Machine-learning estimates, not calculations

At the estimated HSE06 level, a Cr_i interstitial beside a Ge_C substitution in 3C-SiC (F-43m) shows a E_B (neutral) of 0.22 eV.
According to ML-estimated HSE06, Ag occupying one Hf site paired with the Se_O substitutional defect at nearest-neighbour distance in monoclinic HfO2 (P21/c) has a binding energy with pair and constituents neutral of 3.83 eV.